Learned estimates of DFT results for materials that may not exist (not calculations):

Calculations on the a-Tm0.7Y0.3O1.5/SiGe3 insulator-semiconductor interface with ML-r2SCAN with hybrid band edges (remark: a learned potential made the glass; this method failed a lab check; 4f levels left out) yield an electron barrier of 2.34 eV.

With ML-HSE, we obtain for amorphous Si26.6Sr7.5Sc3.4O56.3N6.3 (remark: a learned potential made the glass) a predicted gap with tail states of 4.84 eV.